Approximate values from a learned model for known or invented materials (not simulated directly).

crystal; symmetry; method; remark; result
zinc(0001) on top of silicon carbide (10−10) (4H type); -; ML-r2SCAN+rVV10; this method failed a lab check; Young's contact angle 0 degrees
FeN6Ti4; P-31m; ML-r2SCAN; -; magnetisation μ0M 0.00 T
FeO6Ra2Zn; Fm-3m; ML-r2SCAN+U; -; AU 0.7
La2AgPt; P4/mmm; ML-r2SCAN; -; quasi-static Q_LSPR (−ε1/ε2) at 633 nm 0.1